A fitted model's guesses for possibly hypothetical materials (not calculations).

[ML-hybrid DFT (HSE06)] barium magnesium tungsten oxide Ba₂MgWO₆ [Fm-3m], La replacing Ba (La_Ba) (remark: further charges may be stable): transition level above valence band (+1/0) = 3.8 eV
[ML-r2SCAN+rVV10 with HSE06 band edges] calcium tin sulfide Ca₂SnS₄ [I-42d], antisite S on the Ca sublattice (S_Ca) (remark: further charges may be stable): transition level above valence band (+1/0) = 1.0 eV
[ML-hybrid DFT (HSE06)] FrNbB₂O₆ [P1], H interstitial defect (Hᵢ) (remark: further charges may be stable): transition level above valence band (+1/0) = 3.8 eV
[ML-DD-RSH-CAM] Sm3Au3Bi4 [I-43d], Zr on Sm's site (remark: further charges may be stable; 4f levels left out): transition level above valence band (+1/0) = 0.7 eV
[ML-hybrid DFT (HSE06)] Ca3VN3 [Cmcm], interstitial H (remark: further charges may be stable): transition level above valence band (+1/0) = 0.9 eV
[ML-r2SCAN with HSE06 band edges] RaTc2O8 [C2/m], Cr on Tc's site (remark: further charges may be stable): transition level above valence band (+1/0) = 2.0 eV
[ML-hybrid DFT (HSE06)] zinc lanthanum sulfide ZnLa₂S₄ [Fd-3m], antisite S on the Zn sublattice (S_Zn) (remark: further charges may be stable): transition level above valence band (+1/0) = 0.6 eV
[ML-hybrid DFT (HSE06)] α-Mg₃Sb₂, Al replacing Mg (Al_Mg) (remark: further charges may be stable): transition level above valence band (+1/0) = 0.6 eV
[ML-hybrid DFT (HSE06)] Sm3CuSiS7 [P63], interstitial S (remark: further charges may be stable; 4f levels left out): transition level above valence band (+1/0) = 0.5 eV
[ML-DD-RSH-CAM] potassium yttrium neptunium sulfide K₄Y₃NpS₈ [R-3m], F replacing S (F_S) (remark: further charges may be stable): transition level above valence band (+1/0) = 2.6 eV
[ML-hybrid DFT (HSE06)] Si₅Ge₅Te₄S₁₆ [P-4], Ge vacancy (V_Ge) (remark: further charges may be stable): transition level above valence band (+1/0) = 0.6 eV
[ML-r2SCAN+rVV10 with HSE06 band edges] PrOBr [P4/nmm], O on Br's site (remark: further charges may be stable; 4f levels left out): transition level above valence band (+1/0) = 1.5 eV
[ML-r2SCAN+rVV10 with HSE06 band edges] zirconium molybdenum oxide ZrMo₂O₈ [C2/m], S replacing O (S_O) (remark: further charges may be stable): transition level above valence band (+1/0) = 2.1 eV
[ML-r2SCAN with HSE06 band edges] MgSeO₄ [Pnma], H interstitial defect (Hᵢ) (remark: further charges may be stable): transition level above valence band (+1/0) = 3.5 eV
[ML-hybrid DFT (HSE06)] BaIn2O4 [P21/c], In on Ba's site (remark: further charges may be stable): transition level above valence band (+1/0) = 2.7 eV
[ML-r2SCAN with HSE06 band edges] ordered Ga₀.₅Al₀.₅F₃ [R-3], Y replacing Ga (Y_Ga) (remark: further charges may be stable): transition level above valence band (+1/0) = 2.0 eV
[ML-r2SCAN with HSE06 band edges] TlHCO₂ [Pnna], Cl replacing O (Cl_O) (remark: further charges may be stable): transition level above valence band (+1/0) = 2.4 eV
[ML-r2SCAN+rVV10 with HSE06 band edges] strontium mercury oxide SrHgO₂ [Pmc2₁], antisite O on the Hg sublattice (O_Hg) (remark: further charges may be stable): transition level above valence band (+1/0) = 0.8 eV
[ML-hybrid DFT (HSE06)] AgCuCdSiS₄ [I-4], Mg replacing Cu (Mg_Cu) (remark: further charges may be stable): transition level above valence band (+1/0) = 2.1 eV
[ML-hybrid DFT (HSE06)] MgB₂C₂ [Cmce], P replacing C (P_C) (remark: further charges may be stable): transition level above valence band (+1/0) = 1.7 eV
[ML-hybrid DFT (HSE06)] Bi2O3 [P32], C on O's site (remark: further charges may be stable): transition level above valence band (+1/0) = 2.2 eV
[ML-DD-RSH-CAM] PdGeO4 [C2/m], interstitial H (remark: further charges may be stable): transition level above valence band (+1/0) = 2.5 eV
[ML-hybrid DFT (HSE06)] strontium vanadium oxide Sr₂V₂O₇ [C2/m], O vacancy (Vac_O) (remark: further charges may be stable): transition level above valence band (+1/0) = 4.3 eV
[ML-r2SCAN+rVV10 with HSE06 band edges] lithium beryllium tin selenide Li₂BeSnSe₄ [I-4], Sn vacancy (V_Sn) (remark: further charges may be stable): transition level above valence band (+1/0) = 1.1 eV